- ordered Ga$_{0.5}$In$_{1.5}$O$_{3}$ (P$\bar{1}$): ML-r²SCAN (remark: without LO-TO splitting) highest optical phonon frequency at Γ 674 cm^-1
- Zn$_{2}$AuPtBi$_{4}$ (I$\bar{4}$2m): ML-r2SCAN+rVV10 (remark: without LO-TO splitting) highest optical phonon frequency at Γ 157 cm^-1
- BiVO4 (Pnc2): ML-r2SCAN+U (remark: without LO-TO splitting) highest optical phonon frequency at Γ 875 cm^-1
- Na3PtH5 (P4/mbm): ML-r²SCAN (remark: without LO-TO splitting) highest optical phonon frequency at Γ 2135 cm^-1
- BaRhTe (P6$_{3}$/mmc): ML-r2SCAN+rVV10 (remark: without LO-TO splitting) highest optical phonon frequency at Γ 183 cm^-1
- NiMoO$_{4}$ (P2/c): ML-r²SCAN (remark: without LO-TO splitting) highest optical phonon frequency at Γ 870 cm^-1
- Na$_{3}$Sb (Fm$\bar{3}$m): ML-r²SCAN (remark: without LO-TO splitting) highest optical phonon frequency at Γ 165 cm^-1
- SrFeGe$_{2}$O$_{6}$ (C2/c): ML-r2SCAN+U (remark: without LO-TO splitting) highest optical phonon frequency at Γ 838 cm^-1
- K$_{3}$NdSb$_{2}$O$_{6}$ (P$\bar{3}$): ML-r²SCAN (remark: without LO-TO splitting) highest optical phonon frequency at Γ 743 cm^-1
- BaMn(AsO$_{4}$)$_{2}$ (C2/m): ML-r2SCAN+U (remark: without LO-TO splitting) highest optical phonon frequency at Γ 936 cm^-1
- LaBi$_{3}$Ge$_{5}$HBO$_{17}$ (P1): ML-r2SCAN+U (remark: without LO-TO splitting) highest optical phonon frequency at Γ 1721 cm^-1
- RbMn$_{5}$HgS$_{9}$ (Cm): ML-r²SCAN (remark: without LO-TO splitting) highest optical phonon frequency at Γ 353 cm^-1
- Tl3ErSe3 (R-3): ML-r2SCANh (remark: without LO-TO splitting) highest optical phonon frequency at Γ 159 cm^-1
- Rb$_{4}$GaHSe$_{5}$ (P2$_{1}$/c): ML-r2SCAN+rVV10 (remark: without LO-TO splitting) highest optical phonon frequency at Γ 1561 cm^-1
- Ce$_{2}$Tc (Pnma): ML-r²SCAN (remark: without LO-TO splitting) highest optical phonon frequency at Γ 179 cm^-1
- Rb$_{2}$CuOsO$_{6}$ (I4/mmm): ML-r2SCAN+U (remark: without LO-TO splitting) highest optical phonon frequency at Γ 825 cm^-1
- Cr$_{2}$TeO$_{6}$ (P$\bar{3}$1m): ML-r2SCAN+U (remark: without LO-TO splitting) highest optical phonon frequency at Γ 732 cm^-1
- K$_{2}$CaF$_{4}$ (C2/m): ML-r2SCAN+U (remark: without LO-TO splitting) highest optical phonon frequency at Γ 410 cm^-1
- KAcSi(CN$_{2}$)$_{4}$ (P2$_{1}$2$_{1}$2): ML-r²SCAN (remark: without LO-TO splitting) highest optical phonon frequency at Γ 2332 cm^-1
- TbHoTeO2 (I4/mmm): ML-r²SCAN (remark: without LO-TO splitting) highest optical phonon frequency at Γ 563 cm^-1
- BaSr$_{6}$Zn$_{2}$As$_{6}$ (P$\bar{3}$m1): ML-r²SCAN (remark: without LO-TO splitting) highest optical phonon frequency at Γ 208 cm^-1
- BaNiScS$_{3}$ (Cmcm): ML-r²SCAN (remark: without LO-TO splitting) highest optical phonon frequency at Γ 346 cm^-1
- Sc$_{3}$PbO (Pm$\bar{3}$m): ML-r²SCAN (remark: without LO-TO splitting) highest optical phonon frequency at Γ 391 cm^-1
- Ca(SCN)$_{2}$ (C2/c): ML-r2SCAN+rVV10 (remark: without LO-TO splitting) highest optical phonon frequency at Γ 2071 cm^-1
- Ga$_{2}$Sb$_{3}$O$_{8}$ (C2/c): ML-r2SCAN+U (remark: without LO-TO splitting) highest optical phonon frequency at Γ 777 cm^-1
- AlZnIn$_{8}$Rh (P2$_{1}$3): ML-r²SCAN (remark: without LO-TO splitting) highest optical phonon frequency at Γ 239 cm^-1
- Ba$_{3}$Al$_{3}$PaSi$_{2}$O$_{14}$ (P321): ML-HSE06 (remark: without LO-TO splitting) highest optical phonon frequency at Γ 1028 cm^-1
- ordered Ba$_{3}$PbSe$_{1.25}$S$_{3.75}$ (I4/mcm): ML-r2SCAN+rVV10 (remark: without LO-TO splitting) highest optical phonon frequency at Γ 355 cm^-1
- Cu$_{2}$HgGeTe$_{2}$S$_{2}$ (C2): ML-r2SCAN+rVV10 (remark: without LO-TO splitting) highest optical phonon frequency at Γ 337 cm^-1
- MgGa$_{8}$Ge$_{3}$S$_{16}$ (P2$_{1}$/c): ML-r2SCAN+rVV10 (remark: without LO-TO splitting) highest optical phonon frequency at Γ 422 cm^-1
- MnGaIr2S5 (I4122): ML-r²SCAN (remark: without LO-TO splitting) highest optical phonon frequency at Γ 418 cm^-1
- MgTi$_{2}$O$_{5}$ (C2/m): ML-r2SCANh (remark: without LO-TO splitting) highest optical phonon frequency at Γ 857 cm^-1